| Compound | Functional | Remark | Result |
|---|---|---|---|
| amorphous GeO1.31N0.46 | ML-r2SCAN | a learned potential made the glass | estimated bandgap with tail states 2.6 eV |
| amorphous Ga20Si21Te46Se13 | ML-r2SCAN+D3 | a learned potential made the glass | estimated electronic gap not counting tail states 1.5 eV |
| amorphous S26Ga27Se47 | ML-r2SCAN+D3 | a learned potential made the glass | estimated electronic gap not counting tail states 1.6 eV |
| amorphous Si76La24 oxide | ML-HSE06 | a learned potential made the glass | estimated bandgap with tail states 5.8 eV |
| amorphous Sr57Si26Sc17 oxide | ML-HSE06 | a learned potential made the glass | estimated bandgap with tail states 4.9 eV |
| amorphous Sr0.52Si0.41Al0.07O1.051N0.263 | ML-HSE06 | a learned potential made the glass | estimated bandgap with tail states 3.9 eV |
| amorphous Ga71Sr22Y7 oxynitride with 7% N | ML-HSE06 | a learned potential made the glass | estimated bandgap with tail states 3.9 eV |
| amorphous Si69Mg31 oxynitride with 12% N | ML-HSE06 | a learned potential made the glass | estimated bandgap with tail states 4.7 eV |
| amorphous (TiO2)0.749(SiO2)0.226(Ta2O5)0.026 | ML-HSE06 | a learned potential made the glass | estimated bandgap with tail states 4.0 eV |
| amorphous Ti45Ta36Sb19 oxide | ML-r2SCAN | a learned potential made the glass | estimated bandgap with tail states 3.0 eV |
| amorphous As55Ti45 oxide | ML-r2SCAN | a learned potential made the glass | estimated bandgap with tail states 3.0 eV |
| amorphous Si53Al42Ta5 oxide | ML-r2SCAN | a learned potential made the glass | estimated bandgap with tail states 4.3 eV |
| amorphous (SiO2)0.747(Al2O3)0.205(TiO2)0.048 | ML-HSE06 | a learned potential made the glass | estimated bandgap with tail states 4.8 eV |
| amorphous (La2O3)0.362(SiO2)0.551(Y2O3)0.087 | ML-HSE06 | a learned potential made the glass | estimated bandgap with tail states 5.5 eV |
| amorphous Si0.96Al0.04O0.99N0.66 | ML-HSE06 | a learned potential made the glass | estimated bandgap with tail states 4.6 eV |
| amorphous Al48Si38Sc8Mg6 oxide | ML-r2SCAN | a learned potential made the glass | estimated bandgap with tail states 4.3 eV |
| amorphous La49As31Ge20 oxide | ML-r2SCAN | a learned potential made the glass | estimated bandgap with tail states 3.9 eV |
| amorphous (Al2O3)0.318(SiO2)0.485(Y2O3)0.197 | ML-r2SCAN | a learned potential made the glass | estimated bandgap with tail states 4.5 eV |
| amorphous Si18As68Se14 | ML-r2SCAN+D3 | a learned potential made the glass | estimated electronic gap not counting tail states 1.5 eV |
| amorphous Ge20Si14Se66 | ML-r2SCAN+D3 | a learned potential made the glass | estimated electronic gap not counting tail states 1.8 eV |
| amorphous Ga43Si37Mo20 oxide | ML-HSE06 | a learned potential made the glass | estimated bandgap with tail states 4.2 eV |
| amorphous Ga10Si6Te22Se62 | ML-r2SCAN+D3 | a learned potential made the glass | estimated electronic gap not counting tail states 1.2 eV |
| amorphous Si84Sc16 oxide | ML-HSE06 | a learned potential made the glass | estimated bandgap with tail states 5.9 eV |
| amorphous (La2O3)0.333(SiO2)0.56(TiO2)0.107 | ML-r2SCAN | a learned potential made the glass | estimated bandgap with tail states 3.9 eV |
| amorphous Sb23Ge8As29Te32Se8 | ML-r2SCAN+D3 | a learned potential made the glass | estimated electronic gap not counting tail states 1.1 eV |
| amorphous Al72Ta28 oxynitride with 39% N | ML-HSE06 | a learned potential made the glass | estimated bandgap with tail states 3.6 eV |
| amorphous Ge26Si8Sb7Se25S34 | ML-HSE06 | a learned potential made the glass | estimated electronic gap not counting tail states 2.4 eV |
| amorphous Ta51Si42Y7 oxide | ML-r2SCAN | a learned potential made the glass | estimated bandgap with tail states 3.9 eV |
| amorphous Ge31Si4Se30S35 | ML-r2SCAN+D3 | a learned potential made the glass | estimated electronic gap not counting tail states 1.9 eV |
| amorphous Au16As8Se40S36 | ML-r2SCAN+D3 | a learned potential made the glass | estimated electronic gap not counting tail states 1.5 eV |
| amorphous Mg0.61Si0.39O0.96N0.287 | ML-r2SCAN | a learned potential made the glass | estimated bandgap with tail states 3.2 eV |
| amorphous Si0.7La0.16Ta0.14O1.016N0.649 | ML-r2SCAN | a learned potential made the glass | estimated bandgap with tail states 2.7 eV |